Cs2La2Te2SeS (P4mm) | ML-r²SCAN | G-modulus 16.3 GPa
La8GaAgMo (Pnma) | ML-r²SCAN | G-modulus 14.9 GPa
RbSnAsPRh (P21), temperature: 300 | ML-r²SCAN | r2SCAN-BTE orientationally averaged lattice thermal conductivity at room temperature in the isotopically pure limit 2.25 W m-1 K-1
amorphous SiO2–HfO2 dielectric stack incorporating a layer of Ta–Mo–O with cation fractions of 75% Ta and 25% Mo | ML-r²SCAN (remark: a learned potential made the glass; this method failed a lab check; the HfO2 is largely crystalline) | threshold voltage shift ΔVth -0.286 V
Cu(111)/Zr-terminated CaZrO3(010) | ML-r2SCAN+rVV10 with HSE06 band edges | ΦBn 2.31 eV
Dy on top of ZnO(10-10) | ML-r²SCAN | specific interfacial energy -7.10 J/m2
cubic NaCl(100) deposited on monoclinic TaON(100) | ML-r2SCAN+rVV10 with HSE06 band edges | hole barrier from NaCl into TaON -1.08 eV
Mo3Si on N-terminated diamond(001) | ML-r2SCAN with HSE06 band edges (remark: this method failed a lab check) | ΦBn 3.31 eV
Pnma Ni2Si(001) on P4/nmm WO3(001) | ML-r2SCAN+rVV10 with HSE06 band edges (remark: this method failed a lab check) | ΦBn -0.77 eV
platinic oxide(0001) surface (R-3m) | ML-r2SCAN+D4 | ionization potential 7.46 eV
PtNi(CN)4 (Cmcm), (001) surface | ML-RPBE | RPBE Ead(CO) -0.21 eV
Ag16SnSi7O24 (P1) | ML-HSE | ΔEf -1.36 eV/atom
HfSi2 on top of F-terminated diamond(001) | ML-r2SCAN with HSE06 band edges (remark: this method failed a lab check) | ΦBn 0.56 eV
V5Cr4Mn (P4/mmm) | ML-r²SCAN | G-modulus 66 GPa
InGaSeS (P3m1) | ML-r2SCAN+rVV10 (remark: without LO-TO splitting) | highest phonon wavenumber at q = 0 (without LO–TO splitting) 312 cm-1
Sr2LaIn3MoO11 (P4/mmm) | ML-r²SCAN | low-frequency dielectric constant 43.7
HfTi2Mn(101) surface (P42/n) | ML-r2SCAN+rVV10 | surface formation energy 2.21 J/m2
melt-quenched amorphous Al2O3-SnO2-SiO2-P2O5 (30.6 mol% SnO2, 30.6 mol% SiO2 and 4.2 mol% P2O5, balance Al2O3) | ML-r2SCAN with HSE06's shift (remark: a learned potential made the glass; this method failed a lab check) | estimated E_Tauc 4.16 eV
Y32P7CS24(021) surface (Cmmm) | ML-r²SCAN | surface formation energy 0.77 J/m2
scandium orthotantalate (I41md) | ML-HSE (remark: without LO-TO splitting) | highest phonon wavenumber at q = 0 (without LO–TO splitting) 864 cm-1
crystalline Au3Ta/a-SiO2 interface | ML-r²SCAN (remark: a learned potential made the glass; this method failed a lab check) | Φm,eff 4.57 eV
iridium (Fm-3m), dilute La impurity | ML-r²SCAN | solution enthalpy referenced to the pure solute element 1.77 eV
CuMgAs2O7 (P21/c) | ML-HSE | optical permittivity ε_opt 3.11
CsCuGaF6 (C2) | ML-r2SCAN+U | estimated bandgap 2.79 eV
melt-quenched amorphous SiO2-Ta2O5-HfO2 (19 mol% Ta2O5 and 15.5 mol% HfO2, balance SiO2) | ML-r2SCAN+rVV10 (remark: a learned potential made the glass) | per-atom formation energy -3.05 eV/atom
LiGaTiGeO6 (Cm), vacancy on the Ge sublattice (V_Ge) | ML-HSE (remark: further charges may be stable) | acceptor ionization energy (0/−1) 1.87 eV
melt-quenched amorphous In2O3-SiO2-SnO2-Ga2O3 (30.3 mol% In2O3, 27.6 mol% SnO2 and 7.6 mol% Ga2O3, balance SiO2) | ML-r2SCAN+rVV10 (remark: a learned potential made the glass) | elastic modulus (E) 99 GPa
melt-quenched amorphous As8Sb22Te70 | ML-r2SCAN+D3 (remark: a learned potential made the glass) | estimated electronic band gap ignoring tail states 0.87 eV
Zn3O2S(100) surface (Cmc21) | ML-r2SCAN+rVV10 | ionization potential 6.35 eV
Cu5Ge2Se7 (Pc) | ML-r2SCAN+rVV10 | free-carrier plasma frequency 2.04 eV
IrSb2O5(001) surface (Pmmn) | ML-r²SCAN | work function Φ 4.46 eV
TiHg2 (I4/mmm), (112) surface | ML-RPBE | nitrogen adsorption energy calculated with the RPBE functional -1.03 eV